Ti₃In/HfO₂ interface | ML-r2SCAN (remark: a learned potential made the glass) | unrelaxed interfacial separation energy per unit area: 2.86 J m-2
GaSr on amorphous ZrO2 with 7 O/nm² between them | ML-r2SCAN (remark: a learned potential made the glass) | unrelaxed interfacial separation energy per unit area: 2.97 J m-2
Al3Mn on amorphous HfO2 | ML-r2SCAN (remark: a learned potential made the glass) | unrelaxed interfacial separation energy per unit area: 1.79 J m-2
Pt₃La/Al₂O₃ interface | ML-r2SCAN (remark: a learned potential made the glass) | unrelaxed interfacial separation energy per unit area: 1.94 J m-2
largely disordered Pt₃Zr/SiO₂ interface | ML-r2SCAN (remark: a learned potential made the glass) | unrelaxed interfacial separation energy per unit area: 1.74 J m-2
AgW on amorphous HfO2 | ML-r2SCAN (remark: a learned potential made the glass) | unrelaxed interfacial separation energy per unit area: 0.85 J m-2
crystalline MoW/HfO₂ interface, interfacial oxygen 4.5 nm⁻² | ML-r2SCAN (remark: a learned potential made the glass) | unrelaxed interfacial separation energy per unit area: 2.99 J m-2
Pt3W on amorphous Al2O3 | ML-r2SCAN (remark: a learned potential made the glass) | unrelaxed interfacial separation energy per unit area: 1.47 J m-2
crystalline TaC/Al₂O₃ interface, interfacial oxygen 7 nm⁻² | ML-r2SCAN (remark: a learned potential made the glass) | unrelaxed interfacial separation energy per unit area: 1.79 J m-2
WZn on amorphous HfO2 | ML-r2SCAN (remark: a learned potential made the glass) | unrelaxed interfacial separation energy per unit area: 1.26 J m-2
crystalline Mo₃WN₄/Al₂O₃ interface | ML-r2SCAN (remark: a learned potential made the glass) | unrelaxed interfacial separation energy per unit area: 1.68 J m-2
AuIr/Al₂O₃ interface | ML-r2SCAN (remark: a learned potential made the glass) | unrelaxed interfacial separation energy per unit area: 0.62 J m-2
Ni₃Tl/Al₂O₃ interface | ML-r2SCAN (remark: a learned potential made the glass) | unrelaxed interfacial separation energy per unit area: 0.50 J m-2
crystalline MoW on amorphous HfSiO4 with 4.5 O/nm² between them | ML-r2SCAN (remark: a learned potential made the glass) | unrelaxed interfacial separation energy per unit area: 1.55 J m-2
crystalline HfSc on amorphous Al2O3 | ML-r2SCAN (remark: a learned potential made the glass) | unrelaxed interfacial separation energy per unit area: 4.49 J m-2
ZnTa/Al₂O₃ interface | ML-r2SCAN (remark: a learned potential made the glass) | unrelaxed interfacial separation energy per unit area: 1.13 J m-2
Ca₃Au/SiO₂ interface | ML-r2SCAN (remark: a learned potential made the glass) | unrelaxed interfacial separation energy per unit area: 2.71 J m-2
crystalline Nb₃W/ZrO₂ interface | ML-r2SCAN (remark: a learned potential made the glass) | unrelaxed interfacial separation energy per unit area: 3.38 J m-2
PdAu/SiO₂ interface | ML-r2SCAN (remark: a learned potential made the glass) | unrelaxed interfacial separation energy per unit area: 0.17 J m-2
crystalline La/ZrO₂ interface | ML-r2SCAN (remark: a learned potential made the glass) | unrelaxed interfacial separation energy per unit area: 4.03 J m-2
crystalline Au₃V/HfSiO₄ interface | ML-r2SCAN (remark: a learned potential made the glass) | unrelaxed interfacial separation energy per unit area: 0.83 J m-2
largely disordered PtY/ZrO₂ interface, interfacial oxygen 2 nm⁻² | ML-r2SCAN (remark: a learned potential made the glass) | unrelaxed interfacial separation energy per unit area: 4.24 J m-2
CdLu/ZrO₂ interface | ML-r2SCAN (remark: a learned potential made the glass) | unrelaxed interfacial separation energy per unit area: 3.60 J m-2
Co₃Sc/ZrO₂ interface | ML-r2SCAN (remark: a learned potential made the glass) | unrelaxed interfacial separation energy per unit area: 3.51 J m-2
Pb₃Nb/SiO₂ interface | ML-r2SCAN (remark: a learned potential made the glass) | unrelaxed interfacial separation energy per unit area: 0.04 J m-2
Pb3Tc on amorphous SiO2 | ML-r2SCAN (remark: a learned potential made the glass) | unrelaxed interfacial separation energy per unit area: 0.05 J m-2
CoSi₃/SiO₂ interface | ML-r2SCAN (remark: a learned potential made the glass) | unrelaxed interfacial separation energy per unit area: 0.50 J m-2
NiTa/ZrO₂ interface, interfacial oxygen 4.5 nm⁻² | ML-r2SCAN (remark: a learned potential made the glass) | unrelaxed interfacial separation energy per unit area: 3.48 J m-2
CaY/ZrO₂ interface | ML-r2SCAN (remark: a learned potential made the glass) | unrelaxed interfacial separation energy per unit area: 4.06 J m-2
BeSr on amorphous ZrO2 with 7 O/nm² between them | ML-r2SCAN (remark: a learned potential made the glass) | unrelaxed interfacial separation energy per unit area: 3.36 J m-2
AuSb/HfO₂ interface | ML-r2SCAN (remark: a learned potential made the glass) | unrelaxed interfacial separation energy per unit area: 0.32 J m-2
crystalline IrNi on amorphous ZrO2 | ML-r2SCAN (remark: a learned potential made the glass) | unrelaxed interfacial separation energy per unit area: 1.62 J m-2